Surrogate-model predictions

With surrogate r2SCAN+rVV10, we obtain for I4/mcm Ir3Si(001) on Fd-3m MgIn2S4(100) (remark: this method failed a lab check: work of separation) a work of separation of 2.43 J/m2.

Calculations on a tetragonal Zr₃Te (100)/TaN (10-10) (P-6m2) stack with surrogate r2SCAN+rVV10 yield a work of separation of 2.61 J/m2.

Calculations on an orthorhombic LaGaO₃ (110)/cubic SrTe (100) stack with surrogate r2SCAN+rVV10 yield a work of separation of 0.69 J/m2.

Calculations on Fm-3m RbBr(110) on Pnma LaYO3(001) with surrogate r2SCAN+rVV10 yield a work of separation of 0.5 J/m2.

With surrogate r2SCAN+rVV10, we obtain for R-3m PdCoO2(01-15) on Fd-3m MgCu2(111) a work of separation of 3.27 J/m2.

With surrogate r2SCAN+rVV10, we obtain for P-4m2 AlInAs2(001) [zincblende (100)] on F-43m InP(100) a work of separation of 1.73 J/m2.

With surrogate r2SCAN+rVV10, we obtain for Fm-3m MgS(100) on Fm-3m LiF(100) a work of separation of 0.36 J/m2.

With surrogate r2SCAN+rVV10, we obtain for an orthorhombic PtSi (011)/cubic AuZn (110) stack a work of separation of 2.15 J/m2.